In place of calculations or measurements, all entries below give a machine-learned model's estimate of what the named method would yield. Some random noise has been added.

The ML-predicted HSE06 result for the neutral-pair binding energy of an extra Au atom between lattice sites next to the Mo vacancy in MoS2 (P63/mmc) is 2.4 eV.
Next is germanium containing the Fe interstitial attached to a cluster of four Ga substituted next to a vacancy, where ML-predicted HSE06 puts the attachment energy (one extra neutral interstitial joining a neutral cluster, positive if bound) at about 2.0 eV.
Method: ML-predicted HSE06; property: neutral-pair binding energy; structure: a pair of adjacent defects in silicon comprising one Pt atom in an interstitial position and the F-on-Si substitution; value: about 3.4 eV.
In this work, the bulk-to-interface segregation energy for the Mo3Ge/Si(110) interface with the O_i defect (remark: an idealized interface) at the ML-predicted r2SCAN level is -0.4 eV.
The value we adopt for the ML-predicted HSE06 neutral-pair binding energy of substitutional La on the Si site as a nearest neighbour of Zn at a site normally held by Ge in SiGe, ordered as zinc blende (the real alloy is random) is about 1.5 eV.
Density functional theory with ML-predicted r2SCAN puts the segregation energy (energy change on moving the dopant from inside the semiconductor to its most stable interface site) for the NiGe/SiGe(001) heterointerface hosting a substitutional Be atom (remark: an idealized interface) at -0.7 eV.
[ML-predicted r2SCAN] The work of separation for Au(111) bonded to Ti-ended aluminium diboride-type TiB2(0001) with Al at a coverage of 1 ML in between (remark: not checked against measurements) is 2.6 J/m2.
Question: For the Ti_i defect at an interface site in the Nb (bcc)/Si(110) stack (remark: an idealized interface), what is the segregation energy (minimum dopant energy over interface sites minus its energy within the semiconductor) in ML-predicted r2SCAN? Answer: -2.02 eV.
Evaluating the defect-pair binding energy for Al substituting for Ge paired with the N-on-Ge substitution at nearest-neighbour distance in germanium (remark: all defects neutral) with ML-predicted HSE06 gives 1.7 eV.
The ML-predicted r2SCAN relaxed adhesion energy (work per area to split the interface, minimized over which surface keeps the impurity) for an interface holding O at an areal density of 9.0 nm^-2 between NiAl(110) and CrB-type TaB(111) (remark: not checked against measurements) is about 1.1 J/m².
